Estimated by a model fitted to DFT

The (Sc_Ga–Zr_Ga) defect complex in wurtzite gallium nitride in P6_3mc, No. 186 was studied in ML-predicted hybrid DFT (HSE06), where its binding energy of the complex for Sc_Ga^{0} + Zr_Ga^{+} ⇌ (Sc_Ga–Zr_Ga)^{+} (isolated defects minus complex) equals 0.09 eV.
Within ML-hybrid DFT (HSE06), the (Ge_Si–Ni_i) defect complex in c-silicon is found to have a binding energy of the complex for neutral defects (isolated defects minus complex) of -0.07 eV.
Within estimated hybrid DFT (HSE06), the (Cl_C–Sc_C) defect complex in 4H-silicon carbide (remark: shallow levels aren't counted) is found to have a (0/−) acceptor level above the valence band of 2.87 eV.
Hf on Si's site next to Nb on Si's site in alpha-quartz SiO2 in P3221 was studied in ML-predicted hybrid DFT (HSE06), where its binding energy of the complex for Hf_Si^{0} + Nb_Si^{0} ⇌ (Hf_Si–Nb_Si)^{0} (isolated defects minus complex) equals 0.23 eV.
Within ML-predicted hybrid DFT (HSE06), the (Ta_Al–Li_i) defect complex in θ-aluminum oxide is found to have a binding energy of the complex for Ta_Al^{-} + Li_i^{+} ⇌ (Ta_Al–Li_i)^{0} (isolated defects minus complex) of 1.21 eV.
Within surrogate hybrid DFT (HSE06), C on O's site next to Ta on Zn's site in wurtzite ZnO in P63mc (remark: shallow levels aren't counted) is found to have a (2+/+) double donor level above the valence band of 1.75 eV.
Within ML-hybrid DFT (HSE06), Se on O's site next to interstitial Li in monoclinic HfO2 in P21/c is found to have a binding energy of the complex for neutral defects (isolated defects minus complex) of 0.29 eV.
Interstitial palladium diffusion in hexagonal boron nitride (q = +1) was studied in ML-DFT (r2SCAN), where its migration barrier equals 0.24 eV.
Br migration by the vacancy mechanism in La2O3 in P-3m1 (hexagonal, on O's site, paired with a vacancy of O, charge +1) was studied in ML-estimated DFT (r2SCAN), where its migration barrier equals 2.65 eV.
Within estimated hybrid DFT (HSE06), the (Cu_Ti–Sc_Ti) defect complex in rutile (titanium dioxide) is found to have a binding energy of the complex for Cu_Ti^{-} + Sc_Ti^{-} ⇌ (Cu_Ti–Sc_Ti)^{2-} (isolated defects minus complex) of 0.06 eV.
Within ML-estimated hybrid DFT (HSE06), the (Co_i–Ga_i) defect complex in monoclinic gallium(III) oxide is found to have a binding energy of the complex for Co_i^{2+} + Ga_i^{3+} ⇌ (Co_i–Ga_i)^{5+} (isolated defects minus complex) of -1.63 eV.
Within ML-estimated hybrid DFT (HSE06), the (Sb_In–Va_In) defect complex in bixbyite indium(III) oxide in Ia-3, No. 206 (remark: shallow levels aren't counted) is found to have a (3+/2+) triple donor level above the valence band of 0.13 eV.
Within surrogate hybrid DFT (HSE06), the (As_N–Cd_Al) defect complex in wurtzite aluminum nitride in P6_3mc, No. 186 is found to have a binding energy of the complex for Fermi energy at mid-gap (isolated defects minus complex) of -0.01 eV.
Within estimated hybrid DFT (HSE06), a vacant silicon site neighboring interstitial vanadium in disilicon dinitride oxide in Cmc2_1, No. 36 (remark: shallow levels aren't counted) is found to have a (+/0) donor level above the valence band of 2.48 eV.
Within surrogate DFT (r2SCAN), interstitial iron diffusion in wurtzite beryllium oxide (q = +3) is found to have a migration barrier of 1.55 eV.